Predictions of a model fitted to DFT for real and hypothetical materials

Task: estimate the ML-r²SCAN result for Nb2PdCu (space group #123).
Answer: resistivity ρ at 300 K 15 micro-ohm cm

Q: What does ML-r2SCAN+rVV10 give for a bilayer of CrO2F2 (remark: this method failed a lab check)?
A: The ideal work of separation is 0.25 J/m².

Q: What does ML-r²SCAN give for the dilute limit of Zn doping in La (space group #194)?
A: The enthalpy of dissolution of the solute from its elemental form is -0.2 eV.

Task: estimate the ML-r²SCAN result for the (105) surface of Ta3Nb2 (space group I4/mmm).
Answer: work function 4.7 eV

Task: estimate the ML-r2SCAN+rVV10 result for Cs2SiP2 (space group #72).
Answer: effective mass of electrons 0.9 mₑ

Task: estimate the ML-r2SCAN+rVV10 result for amorphous Ge–Te–Se (36 at.% Ge, 20 at.% Te and 44 at.% Se) (remark: a learned potential made the glass).
Answer: mass per unit volume 4.7 g cm⁻³

Q: What does ML-r2SCAN+rVV10 give for rhombohedral YOF(0001)/SiC(110) [F-43m] (remark: this method failed a lab check)?
A: The work of separation W_sep is 1.1 J/m².

Task: estimate the ML-r²SCAN result for YRh2Ga3 (space group #63).
Answer: E_form -0.8 eV per atom

Task: estimate the ML-r2SCAN+rVV10 with HSE06 band edges result for tetragonal CuInTe2(110) with a cubic CaO(100) overlayer.
Answer: valence band offset of CaO with respect to CuInTe2 -1.9 eV

Task: estimate the ML-r²SCAN result for neutral V_Rh in Mg2Rh5AuB2 (space group #127) (at the Rh-rich extreme).
Answer: defect formation energy 1.6 eV

Q: What does ML-HSE06 give for Sn vacancy in Be2SnSiSb4 (space group I-4) (remark: further charges may be stable)?
A: The trap level Et − Ev (+1/0) is 0.1 eV.

Q: What does ML-r²SCAN give for a (10-10)-oriented surface of SrSb2O6 (space group #162) (from the bulk band edges)?
A: The ionization potential (IP) is 7.3 eV.

Q: What does ML-r²SCAN give for a (001)-oriented surface of SnBr2F2 (space group #139) (from the bulk band edges)?
A: The ionization potential (IP) is 7.7 eV.

Task: estimate the ML-r2SCAN with HSE06 band edges result for the Ti2Pd3–GaAs(001) interface (remark: this method failed a lab check).
Answer: electron Schottky barrier 0.6 eV

Task: estimate the ML-r²SCAN result for a (10-1)-oriented surface of Sr2InSiSbO8 (space group #14) (from the bulk band edges).
Answer: ionization potential (IP) 6.7 eV

Q: What does ML-r2SCAN+rVV10 give for P63/mmc MoS2(0001) on P-3m1 ZrS2(0001) (remark: this method failed a lab check)?
A: The work of separation W_sep is 0.3 J/m².

Q: What does ML-r²SCAN give for a (105)-oriented surface of CeCaSi3 (space group #107)?
A: The work function is 3.4 eV.

Task: estimate the ML-r²SCAN result for a (101)-oriented surface of Ca4Mg5V6S24 (space group #98).
Answer: surface energy γ 0.4 J/m²

Q: What does ML-r2SCAN+rVV10 give for cubic TbAs(100)/cubic NbN(100) (remark: this method failed a lab check)?
A: The work of separation W_sep is 1.2 J/m².

Q: What does ML-r²SCAN give for the (001) surface of AgAlTe2 (space group Pmc21)?
A: The ionization potential (IP) is 5.1 eV.

Q: What does ML-r²SCAN give for amorphous La-Si-Ti-O-N (cation ratio La:Si:Ti = 50:46:4, N/(N+O) = 0.23) (remark: a learned potential made the glass)?
A: The form. energy is -2.9 eV per atom.

Q: What does ML-r²SCAN give for P in Mo at 450 K?
A: The grain-boundary segregation free energy ΔG_seg is -1.8 eV.

Q: What does ML-r²SCAN give for the interchange of one Si atom and one Mn atom in Heusler Rh2MnSi (charge: 0)?
A: The ΔE for site exchange of a nearby atom pair is 0.9 eV.

Q: What does ML-r2SCAN+rVV10 give for Ce(001)/rutile-structured ZnF2(110) (remark: this method failed a lab check)?
A: The work of separation W_sep is 1.8 J/m².